Bi2H3C2N3Cl5 | ML-estimated atomic volume | 18.54 Å³
The ML-estimated average atomic volume of K4As3 is 32.4 Å³ per atom (room temperature).